- MgZn2Si3As2P3N in I212121: ML-r2SCAN meta-GGA estimated volume deformation potential of the minimum direct band gap 1.54 eV
- tetragonal cerium nickel germanide CeNi2Ge2 in P4/nmm: ML-r2SCAN meta-GGA average sound speed v_avg 2.93 km s⁻¹